crystal; symmetry; functional; mean electron mass [m_e]
TcHICl6; P1; ML-r2SCAN+rVV10; 15
C22H12N4; P-1; ML-DFT-r2SCAN; 4
monoclinic RuAsS; P21; ML-r2SCAN+rVV10; 2.0
tetragonal Co3Si2IrO10; P42/mnm; ML-r2SCAN+rVV10, without spin-orbit coupling, over all directions; 5
Pt3P2Se8; P-3m1; ML-r2SCAN+rVV10; 0.5
B16H48Si8; P-1; ML-r2SCAN+rVV10; 1.2
tetragonal Mg2GaSbN4; P-4m2; ML-HSE06 with spin-orbit coupling where it matters, over all directions; 0.22
triclinic CuGeTe2; P-1; ML-r2SCAN+rVV10; 0.4